Machine-learning estimates for possibly hypothetical materials (not calculations)

When the GaN–amorphous Nd0.7Hf0.3O1.65 interface is calculated with ML-r2SCAN with hybrid band edges (remark: a learned potential made the glass; this method failed a lab check; 4f levels left out), the ΔEc (Nd0.7Hf0.3O1.65 minus GaN) is 1.62 eV.

We ran ML-r2SCAN with hybrid band edges on the 4H-SiC–amorphous Al0.6Ti0.4O1.7 interface (remark: a learned potential made the glass; this method failed a lab check) and found that its ΔEc (Al0.6Ti0.4O1.7 minus 4H-SiC) is 0.12 eV.

When the GaN–amorphous Ba0.8Ta0.2O1.3 interface is calculated with ML-r2SCAN with hybrid band edges (remark: a learned potential made the glass; this method failed a lab check), the ΔEc (Ba0.8Ta0.2O1.3 minus GaN) is 1.27 eV.

When the GaN–amorphous Hf0.5Sc0.5O1.5N0.17 interface is calculated with ML-r2SCAN with hybrid band edges (remark: a learned potential made the glass; this method failed a lab check), the ΔEc (Hf0.5Sc0.5O1.5N0.17 minus GaN) is 1.53 eV.

When amorphous P0.9Ta0.1O2.5 on monolayer MoS2 is calculated with ML-r2SCAN with hybrid band edges (remark: a learned potential made the glass; this method failed a lab check), the ΔEc (P0.9Ta0.1O2.5 minus MoS2) is 2.21 eV.

When the GaN–amorphous Sm0.9Sn0.1O1.55 interface is calculated with ML-r2SCAN with hybrid band edges (remark: a learned potential made the glass; this method failed a lab check; 4f levels left out), the ΔEc (Sm0.9Sn0.1O1.55 minus GaN) is 0.83 eV.

When the monolayer MoTe2–amorphous Al0.5Hf0.5O1.27N0.32 interface is calculated with ML-r2SCAN with hybrid band edges (remark: a learned potential made the glass; this method failed a lab check), the ΔEc (Al0.5Hf0.5O1.27N0.32 minus MoTe2) is 1.54 eV.

When the 4H-SiC–amorphous Nb0.8Zr0.2O2.4 interface is calculated with ML-r2SCAN with hybrid band edges (remark: a learned potential made the glass; this method failed a lab check), the ΔEc (Nb0.8Zr0.2O2.4 minus 4H-SiC) is -0.16 eV.

When the 4H-SiC–amorphous Al0.9Ge0.1O1.55 interface is calculated with ML-r2SCAN with hybrid band edges (remark: a learned potential made the glass; this method failed a lab check), the ΔEc (Al0.9Ge0.1O1.55 minus 4H-SiC) is 0.77 eV.

When amorphous VTaO5 on monolayer WSe2 is calculated with ML-r2SCAN with hybrid band edges (remark: a learned potential made the glass; this method failed a lab check), the ΔEc (VTaO5 minus WSe2) is -0.38 eV.

We ran ML-r2SCAN with hybrid band edges on the 3C-SiC–amorphous Nb2O5 interface (remark: a learned potential made the glass; this method failed a lab check) and found that its ΔEc (Nb2O5 minus 3C-SiC) is 0.71 eV.

We ran ML-r2SCAN with hybrid band edges on the Si–amorphous ErScO3 interface (remark: a learned potential made the glass; this method failed a lab check; 4f levels left out) and found that its ΔEc (ErScO3 minus Si) is 1.68 eV.

When the GaN–amorphous Al0.7Mg0.3O1.35 interface is calculated with ML-r2SCAN with hybrid band edges (remark: a learned potential made the glass; this method failed a lab check), the ΔEc (Al0.7Mg0.3O1.35 minus GaN) is 2.18 eV.

When the 4H-SiC–amorphous Si0.6B0.4O1.1N0.47 interface is calculated with ML-r2SCAN with hybrid band edges (remark: a learned potential made the glass; this method failed a lab check), the ΔEc (Si0.6B0.4O1.1N0.47 minus 4H-SiC) is 3.08 eV.

We ran ML-r2SCAN with hybrid band edges on the GaSb–amorphous Zr0.7Si0.3O2 interface (remark: a learned potential made the glass; this method failed a lab check) and found that its ΔEc (Zr0.7Si0.3O2 minus GaSb) is 2.19 eV.

When the InGaP2–amorphous Ge0.9Hf0.1O2 interface is calculated with ML-r2SCAN with hybrid band edges (remark: a learned potential made the glass; this method failed a lab check), the ΔEc (Ge0.9Hf0.1O2 minus InGaP2) is 1.08 eV.

We ran ML-r2SCAN with hybrid band edges on amorphous Mg2Nd2O5 on Ge (remark: a learned potential made the glass; this method failed a lab check; 4f levels left out) and found that its ΔEc (Mg2Nd2O5 minus Ge) is 2.58 eV.

When the GaN–amorphous Tm0.5Ti0.5O1.07N0.46 interface is calculated with ML-r2SCAN with hybrid band edges (remark: a learned potential made the glass; this method failed a lab check; 4f levels left out), the ΔEc (Tm0.5Ti0.5O1.07N0.46 minus GaN) is 0.55 eV.

When the 4H-SiC–amorphous ZrO1.71P0.19 interface is calculated with ML-r2SCAN with hybrid band edges (remark: a learned potential made the glass; this method failed a lab check), the ΔEc (Zr1O1.71P0.19 minus 4H-SiC) is 0.38 eV.

When the SiGe3–amorphous AlO0.33N0.78 interface is calculated with ML-r2SCAN with hybrid band edges (remark: a learned potential made the glass; this method failed a lab check), the ΔEc (Al1O0.33N0.78 minus SiGe3) is 1.55 eV.

We ran ML-r2SCAN with hybrid band edges on the Ge–amorphous Hf0.6Ta0.4O2.2 interface (remark: a learned potential made the glass; this method failed a lab check) and found that its ΔEc (Hf0.6Ta0.4O2.2 minus Ge) is 2.17 eV.

When the 3C-SiC–amorphous Hf0.8Ti0.2O2 interface is calculated with ML-r2SCAN with hybrid band edges (remark: a learned potential made the glass; this method failed a lab check), the ΔEc (Hf0.8Ti0.2O2 minus 3C-SiC) is 1.78 eV.

We ran ML-r2SCAN with hybrid band edges on the GaN–amorphous Ba0.7B0.3O1.15 interface (remark: a learned potential made the glass; this method failed a lab check) and found that its ΔEc (Ba0.7B0.3O1.15 minus GaN) is 1.38 eV.

When amorphous Ti0.7Ge0.3O2 on monolayer MoTe2 is calculated with ML-r2SCAN with hybrid band edges (remark: a learned potential made the glass; this method failed a lab check), the ΔEc (Ti0.7Ge0.3O2 minus MoTe2) is 0.20 eV.